Output of a DFT surrogate for real and hypothetical materials (not simulated directly):

Task: estimate the ML-r2SCAN result for Rb4ScAlF10 (Ima2).
Answer: effective mass of holes 24.7 m₀

Task: estimate the ML-r2SCAN result for Ca2MnRh2 (Immm).
Answer: shear modulus G 32.5 GPa